Surrogate-model predictions

ML-estimated r2SCAN+rVV10 predicts that a film of tetragonal Pt3Ge(112) on C15 YPt2(110) has a work of separation of 4.23 J/m².
ML-estimated r2SCAN+rVV10 predicts that Pnma TiSi(110) on Cmcm YGe(001) has a work of separation of 1.86 J/m².
ML-estimated r2SCAN+rVV10 gives a film of hcp Lu(10-10) on hexagonal ZrNi3(0001) a work of separation of 3.66 J/m².
ML-estimated r2SCAN+rVV10 gives a film of orthorhombic Nb3B4(001) on bcc Ra(100) a work of separation of 1.08 J/m².
ML-estimated r2SCAN+rVV10 predicts that P21/m ZrTe3(10-1) on Pm-3m MgPd(111) has a work of separation of 1.77 J/m².
ML-estimated r2SCAN+rVV10 predicts that a film of rhombohedral Ti5Al2C3(0001) on cubic SiC2N4(111) (remark: this method failed a lab check: work of separation) has a work of separation of 2.37 J/m².
ML-estimated r2SCAN+rVV10 predicts that a film of monoclinic TaON(111) on orthorhombic BaZnOS(010) has a work of separation of 1.02 J/m².
ML-estimated r2SCAN+rVV10 predicts that a film of orthorhombic ZrGe2(010) on orthorhombic Ag2O3(010) (remark: this method failed a lab check: work of separation) has a work of separation of 8.72 J/m².
ML-estimated r2SCAN+rVV10 predicts that Fd-3m Si(111) on P63/m PrBr3(10-10) has a work of separation of 0.5 J/m².
ML-estimated r2SCAN+rVV10 predicts that a film of tetragonal HfSiS(001) on α-Po(100) has a work of separation of 0.46 J/m².
ML-estimated r2SCAN+rVV10 predicts that a film of tetragonal PdHg(110) on cubic BAs(110) (remark: this method failed a lab check: work of separation) has a work of separation of 1.48 J/m².
ML-estimated r2SCAN+rVV10 gives a film of cubic Co2MnGa(100) on orthorhombic Sb2S3(100) (remark: this method failed a lab check: work of separation) a work of separation of 2.04 J/m².